Surrogate-model predictions

the tetragonal PbTiO<sub>3</sub>(100)/tetragonal CuPN<sub>2</sub>(101) interface was studied in ML-estimated r2SCAN+rVV10, where its interface separation energy equals 1.52 J/m².
the tetragonal CdSiAs<sub>2</sub>(101)/tetragonal ZnGeAs<sub>2</sub>(101) interface was studied in ML-estimated r2SCAN+rVV10, where its interface separation energy equals 1.02 J/m².
Within ML-estimated r2SCAN+rVV10, Fm-3m Ir(111) on Fm-3m LaBi(100) is found to have an interface separation energy of 2.64 J/m².
Within ML-estimated r2SCAN+rVV10, the orthorhombic Li<sub>2</sub>PdO<sub>2</sub>(001)/trigonal BaMg<sub>2</sub>P<sub>2</sub>(0001) interface is found to have an interface separation energy of 1.3 J/m².
Within ML-estimated r2SCAN+rVV10, Cu3Au(111) on GeO2(110) (rutile structure) (remark: this method failed a lab check: a work of adhesion's change between two substrates) is found to have a work of interfacial separation per unit area of 1.1 J/m².
Within ML-estimated r2SCAN+rVV10, the trigonal CaZn<sub>2</sub>As<sub>2</sub>(10-11)/hexagonal PbI<sub>2</sub>(0001) interface is found to have an interface separation energy of 0.25 J/m².
Within ML-estimated r2SCAN+rVV10, the tetragonal MoSi<sub>2</sub>(001)/tetragonal In(110) interface is found to have an interface separation energy of 1.63 J/m².
the tetragonal Cr<sub>5</sub>B<sub>3</sub>(001)/cubic NbRh<sub>3</sub>(110) interface was studied in ML-estimated r2SCAN+rVV10, where its interface separation energy equals 5.25 J/m².
a Ni(001)/B-terminated rhenium diboride-type ReB<sub>2</sub>(0001) stack was studied in ML-estimated r2SCAN+rVV10 (remark: this method has passed no lab check, and failed one on pairs that react), where its work of interfacial separation per unit area equals 4.51 J/m².
Within ML-estimated r2SCAN+rVV10, the orthorhombic LaYO<sub>3</sub>(100)/tetragonal ThCl<sub>4</sub>(101) interface is found to have an interface separation energy of 1.25 J/m².
C2/m NbAs2(001) on P4/mmm K2PdCl4(111) was studied in ML-estimated r2SCAN+rVV10 (remark: this method failed a lab check: work of separation), where its interface separation energy equals 1.56 J/m².
Within ML-estimated r2SCAN+rVV10, C2/m Pt3Si(110) on Imm2 SrSi6N8(010) (remark: this method failed a lab check: work of separation) is found to have an interface separation energy of 2.57 J/m².
Within ML-estimated r2SCAN+rVV10, the tetragonal CuAu(101)/cubic NdCd(110) interface is found to have an interface separation energy of 2.56 J/m².
Within ML-estimated r2SCAN+rVV10, the hexagonal NbAu<sub>2</sub>(10-11)/tetragonal ZnGa<sub>2</sub>S<sub>4</sub>(100) interface (remark: this method failed a lab check: work of separation) is found to have an interface separation energy of 1.33 J/m².
I4/mmm WSi2(101) on Pm-3m HfRu(111) was studied in ML-estimated r2SCAN+rVV10, where its interface separation energy equals 4.47 J/m².
Within ML-estimated r2SCAN+rVV10, the cubic Nb<sub>3</sub>Sn(110)/cubic Nb<sub>3</sub>Pt(110) interface is found to have an interface separation energy of 6.07 J/m².
Within ML-estimated r2SCAN+rVV10, the cubic SrMg(110)/cubic Na(110) interface is found to have an interface separation energy of 0.7 J/m².
a CuPd(110)/scheelite-type BaWO<sub>4</sub>(101) stack was studied in ML-estimated r2SCAN+rVV10 (remark: this method failed a lab check: a work of adhesion's change between two substrates), where its work of interfacial separation per unit area equals 0.64 J/m².
the cubic HoTl(111)/rhombohedral LaAlO<sub>3</sub>(0001) interface was studied in ML-estimated r2SCAN+rVV10 (remark: this method failed a lab check: work of separation), where its interface separation energy equals 1.62 J/m².
Within ML-estimated r2SCAN+rVV10, the tetragonal CoPt(101)/cubic Si(100) interface (remark: this method failed a lab check: work of separation) is found to have an interface separation energy of 3.29 J/m².
the hexagonal LaGa<sub>2</sub>(0001)/tetragonal MoB(001) interface was studied in ML-estimated r2SCAN+rVV10, where its interface separation energy equals 2.88 J/m².
Within ML-estimated r2SCAN+rVV10, the cubic Na<sub>3</sub>OCl(100)/cubic PbSe(110) interface is found to have an interface separation energy of 0.67 J/m².
Within ML-estimated r2SCAN+rVV10, the rhombohedral Bi<sub>2</sub>Te<sub>3</sub>(0001)/monoclinic Ag<sub>2</sub>SiS<sub>3</sub>(10-1) interface is found to have an interface separation energy of 0.24 J/m².
the tetragonal CuPN<sub>2</sub>(110)/rhombohedral YOF(0001) interface was studied in ML-estimated r2SCAN+rVV10, where its interface separation energy equals 0.56 J/m².